1. ZnSe2O5 (Pbcn), N on O's site: ML-DD-RSH-CAM (remark: further charges may be stable) (+/0) CTL above the VBM 1.22 eV
2. LaH2 on top of SiGe(110): ML-r²SCAN with HSE06 band edges (remark: this method failed a lab check) n-type barrier height 0.58 eV
3. Rb2MnTiS4 (Fddd), Ti on the Rb site, in the growth that favours it most: ML-r²SCAN+rVV10 with HSE06 band edges (remark: further charges may be stable) E_form (EF at midgap) 2.44 eV
4. AlMo2O2Cl7 (P-3m1): ML-r²SCAN+U+rVV10 hole effective mass 7.7 mₑ
5. RbYSr2F8 (I422): ML-r²SCAN conduction-band effective mass 0.58 mₑ
6. BaSrGa2Ge2Au4 (P4/nmm): ML-r²SCAN shear modulus G 24.8 GPa
7. Ho3Zn2 (20-3) (C2/m): ML-r²SCAN work function 3.33 eV
8. a-GeSbTeS (atomic ratio Ge:Sb:Te:S = 10:23:59:8): ML-r²SCAN+rVV10 (remark: a learned potential made the glass) tensile modulus 20.7 GPa
9. ZnSnP14 (Pnma), Ge on P's site: ML-HSE06 (remark: further charges may be stable) (0/-) CTL above the VBM 0.55 eV
10. copper gallium telluride (I-42d), N atom occupying a Te lattice site: ML-HSE06 (remark: further charges may be stable) (0/-) CTL above the VBM 0.03 eV
11. MgZr2Be7N8 (001) (P2_1): ML-r²SCAN ionisation energy 4.72 eV
12. CoHfB metallic glass (atomic ratio Co:Hf:B = 76:6:18): ML-r²SCAN (remark: a learned potential made the glass) formation energy -0.02 eV atom⁻¹
13. a-TiSbTe (atomic ratio Ti:Sb:Te = 15:55:30): ML-r²SCAN+rVV10 (remark: a learned potential made the glass) mass per unit volume 5.85 g/cc
14. Y3Sc12Al5 (Immm): ML-PBEsol shear modulus G 38.1 GPa
15. P2/c GdTaO4(11-1) on Pmmn CrSBr(001): ML-r²SCAN+rVV10 with HSE06 band edges (remark: 4f levels left out) valence-band offset (GdTaO4 minus CrSBr) -0.74 eV
16. SiTeSe (P4_2/nmc), carriers: electrons: ML-HSE06 without spin-orbit coupling, over all directions conduction-band effective mass 0.39 mₑ
17. S30Br26Co3O16 (P-1): ML-r²SCAN+rVV10 conduction-band effective mass 20.1 mₑ
18. Hf3TiBi4 (Pmmn): ML-r²SCAN+rVV10 estimated energy gap 0.00 eV
19. RbSr2AsI2 (10-11) (P-3m1): ML-r²SCAN ionisation energy 3.45 eV
20. In0.6875Al0.0625Ga0.25As–InP0.8125As0.1875 heterointerface on GaAs(001): ML-HSE06+SOC (remark: this method failed a lab check) valence-band offset (In0.6875Al0.0625Ga0.25As minus InAs0.1875P0.8125) 0.36 eV
21. Nb8InC4 (C2/m): ML-r²SCAN estimated energy gap 0.00 eV
22. VNiGa2 (P4/mmm): ML-r²SCAN bare plasma frequency ωpl 3.37 eV
23. potassium trifluoroberyllate (P2_12_12_1): ML-r²SCAN (remark: without LO-TO splitting) highest Γ-point phonon frequency 952 cm-1
24. a-Y18.2Ta15.5O66.2: ML-r²SCAN+rVV10 (remark: a learned potential made the glass) mass per unit volume 6.81 g/cc